Rough figures, taken from calculations and perturbed at random

formula & symmetry & case & theory & pairing energy (positive if bound) for ($\mathrm{Hf_{Ga}}$–$\mathrm{S_{O}}$) (q = +3) from $\mathrm{Hf_{Ga}}$ (q = +1) + $\mathrm{S_{O}}$ (q = +2) [eV] \\
\hline
beta-Ga2O3 & C2/m & Hf on Ga's site next to S on O's site & approximate HSE06 hybrid DFT & -1.67 \\